Surrogate-model predictions

{"formula": "monoclinic HfO2", "case": "Sc on Hf's site next to interstitial Mn", "xc": "ML-estimated HSE06", "remark": "shallow levels aren't counted", "0/-1 charge-state transition energy above the VBM [eV]": 3.75}
{"formula": "SiC", "case": "As_C-V_C pair with charge +1, 4H", "xc": "ML-predicted HSE06", "migration barrier [eV]": 5.42}